Machine-learning estimates, not calculations

formula & theory & remark & ideal work of separation (W$_{sep}$) [J/m²] \\
\hline
R$\bar{3}$m Ba$_{3}$As$_{2}$O$_{8}$(01$\bar{1}$2)/R$\bar{3}$m KErS$_{2}$(10$\bar{1}$4) & ML-predicted r2SCAN+rVV10 & - & 0.63 \\
Cmcm Pd$_{3}$Te$_{2}$(110)/P6$_{3}$/mmc Ti$_{2}$GaN(0001) & ML-predicted r2SCAN+rVV10 & - & 4.1 \\
Fm-3m YH2(110) on Cc Cu2GeS3(010) & ML-predicted r2SCAN+rVV10 & this method failed a lab check: work of separation & 2.02 \\
P63/mmc GaSe(0001) on P4/nmm BiOCl(001) & ML-predicted r2SCAN+rVV10 & - & 0.19 \\
P6/mmm YSi$_{2}$(10$\bar{1}$0)/R$\bar{3}$m Ti$_{8}$C$_{5}$(01$\bar{1}$2) & ML-predicted r2SCAN+rVV10 & - & 3.01 \\
Cmcm TaB(111) on Fm-3m LiCl(100) & ML-predicted r2SCAN+rVV10 & this method failed a lab check: work of separation & 0.66 \\
I4/mcm Ni$_{2}$B(110)/P6$_{3}$/mmc ScTe(10$\bar{1}$0) & ML-predicted r2SCAN+rVV10 & - & 2.18 \\
P6$_{3}$/mmc Mo$_{2}$GaC(0001)/P6/mmm YCu$_{5}$(10$\bar{1}$0) & ML-predicted r2SCAN+rVV10 & - & 3.68 \\